Surrogate-model predictions for real and hypothetical materials.

film of fcc Al (100) on orthorhombic In4Te3 (010); ML-r²SCAN+rVV10 with HSE06 band edges (remark: this method failed a lab check); electron barrier: 0.25 eV
Y4BAg in #216; ML-DFT (r2SCAN); formation energy: -0.21 eV per atom
In7Sn3 in #147; ML-DFT (r2SCAN); predicted band gap: 0.00 eV
Ag3CuSe2 in Ibam, Ag migration by the vacancy mechanism, charge: 2, path: the easiest; ML-r²SCAN+rVV10 on a learned potential's paths; migration barrier: 0.12 eV
orthorhombic YAlO3 (001) deposited on cubic ScAs (100); ML-r²SCAN+rVV10 (remark: this method failed a lab check); work of separation: 1.42 J/m²
ScPt3 on BP(001); ML-r²SCAN with HSE06 band edges (remark: this method failed a lab check); electron barrier: 1.09 eV
Co(0001) on TiO2-ended BaTiO3(001) (cubic perovskite structure); ML-r²SCAN+rVV10 with HSE06 band edges; electron barrier: 0.11 eV
interface of PbZr0.25Sn0.75O3 with LaScO3, coherently strained to (001)-oriented AgSbO3; an ML model of a dielectric-dependent hybrid+SOC (remark: this method failed a lab check); hole barrier from the first layer into the second: 0.60 eV